Estimates for ideal, clean interfaces

formula, theory, remark, W_sep [J/m²]
P6/mmm NbB2(10-11) on P6/mmm ScB2(0001), estimated r2SCAN+rVV10, -, 3.99
AlB2-type YSi2 (10-11)/RbNdSe2 (0001) junction, estimated r2SCAN+rVV10, this method failed a lab check: work of separation, 0.26
Ni (111)/TiTe2 (0001) junction, estimated r2SCAN+rVV10, -, 1.62
Pb (111)/Nb4O5 (101) junction, estimated r2SCAN+rVV10, -, 1.27
Pm-3m TbMg(100) on Fm-3m YP(100), estimated r2SCAN+rVV10, -, 1.76
Al(001) on Ni2B(101) (CuAl2 structure), estimated r2SCAN+rVV10, "this method has passed no lab check, and failed one on pairs that react", 4.04
InI (010)/K2SiF6 (111) junction, estimated r2SCAN+rVV10, -, 0.2
ThGe (100)/Rh (100) junction, estimated r2SCAN+rVV10, -, 4.1
Bi (0001)/Sr2PdO3 (001) junction, estimated r2SCAN+rVV10, this method failed a lab check: work of separation, 0.39
P63/mmc Hf(0001) on P-3m1 Sc2C(0001), estimated r2SCAN+rVV10, -, 3.15
Pmmn CrSBr(001) on F-43m BAs(110), estimated r2SCAN+rVV10, -, 0.31
Al (100)/Hf3Ge2 (111) junction, estimated r2SCAN+rVV10, -, 3.07